Predictions of a model fitted to DFT for known or invented materials

[ML-DFT-PBEsol] Ga₂Ti₁₉C₃N₁₆ in Pmc2₁: shear modulus = 184 GPa
[ML-DFT-r2SCAN] HgSnNb₂Hf in Pmmn: incompressibility = 136 GPa
[ML-DFT-r2SCAN] Au₂ScLa in P4/mmm, interchange of one La atom and one Sc atom, charge: 0: ΔE for site exchange of a nearby atom pair = 0.3 eV
[ML-r²SCAN+D3] amorphous Ga24Sb8Se56S12 (remark: a learned potential made the glass): ΔE_f = -0.4 eV per atom
[ML-r²SCAN+rVV10] PbTeS₃ in P1: incompressibility = 23 GPa
[ML-DFT-r2SCAN] HfTe₃O₈ in Ia-3 (remark: without LO-TO splitting): maximum zone-center phonon frequency (no LO-TO splitting) = 861 cm⁻¹
[ML-DFT-r2SCAN] glassy Ca₈₄Co₁₀Mo₆ (remark: a learned potential made the glass; the modulus is about 15% above a fully relaxed glass's): tensile modulus = 19 GPa
[ML-DFT-r2SCAN] ordered Hf₀.₅Ti₀.₅Rh in I4/mmm, (312) surface plane: surface energy = 1.9 J/m²
[ML-DFT-r2SCAN] K₂YLaO₂Se₂ in P4mm: static relative permittivity = 14
[ML-r²SCAN+rVV10] amorphous Ge55P18Se27 (remark: a learned potential made the glass): gravimetric density = 4.6 g cm⁻³
[ML-r²SCAN+rVV10 with HSE06 band edges] tetragonal Sr₂ZnN₂(110) covered by chalcopyrite AgGaTe₂(110): hole barrier from AgGaTe₂ into Sr₂ZnN₂ = 0.7 eV
[an ML model of a learned potential] Si₀.₆₉Al₀.₃₁OxNy glass (N/(N+O) = 0.22): specific mass = 2.6 g cm⁻³
[ML-DFT-HSE06] PdCd₁₅Te₁₅ in Pc: estimated electronic band gap = 1.0 eV
[ML-DFT-r2SCAN] ZnPtTi₄ in P4/mmm: intraband plasma frequency = 3.5 eV
[ML-r²SCAN and HSE06] Bi₂GdO₄At in P4/mmm: static relative permittivity = 29
[ML-DFT-r2SCAN] Pu₃Co₂B₆Rh₄ in R3: ΔE_f = -0.6 eV per atom
[ML-DFT-r2SCAN] crystalline Hf₃NbC₄ on amorphous Al₂O₃, interfacial oxygen 7 nm⁻² (remark: a learned potential made the glass): work per unit area to separate the interface without relaxation = 1.9 J/m²
[ML-r²SCAN+rVV10] Sc₁₈CsTe₂₁ in P-62m: shear modulus = 18 GPa
[ML-DFT-r2SCAN] In₃YC₃ in P6₃/mmc (remark: without LO-TO splitting): maximum zone-center phonon frequency (no LO-TO splitting) = 853 cm⁻¹
[ML-DFT-HSE06] ScInO3 in R-3: electronic contribution to the dielectric constant = 4.0
[ML-r²SCAN+rVV10 with HSE06 band edges] rhombohedral Bi₂Te₂S(0001) covered by cubic BeS(110): hole barrier from BeS into Bi₂Te₂S = -1.8 eV
[ML-HSE06 with spin–orbit coupling] Si0.78125Ge0.21875/Si0.71875Te0.1875Sn0.09375 on Ge(001) (remark: this method failed a lab check): electron barrier from Si₀.₇₈₁₂₅Ge₀.₂₁₈₇₅ into Si₀.₇₁₈₇₅Te₀.₁₈₇₅Sn₀.₀₉₃₇₅ = 0.3 eV
[ML-DFT-r2SCAN] BiS₂ (bismuth disulfide) in Imm2, at 300 K: κ_L (isotopically pure) = 1.4 W/(m K)
[ML-DFT-r2SCAN] InBN₂H₆ in P2₁/c: static relative permittivity = 7